Machine-learning estimates, not calculations

With ML-r2SCAN+rVV10, we obtain for P-3m1 ZrSe2 (0001) on top of P63/mmc WS2 (0001) a work of separation of 0.29 J/m². With ML-r2SCAN+rVV10, we obtain for R-3 Mo3Te4 (10-11) on top of Fm-3m ThN (110) a work of separation of 1.73 J/m². Calculations on NiAl(110) on BeO(11−20) (wurtzite structure) with ML-r2SCAN+rVV10 (remark: this method failed a lab check: a work of adhesion's change between two substrates) yield a work of separation of 0.5 J/m². Calculations on Pm-3m PrCd (100) on top of Fm-3m Au (111) with ML-r2SCAN+rVV10 yield a work of separation of 2.99 J/m².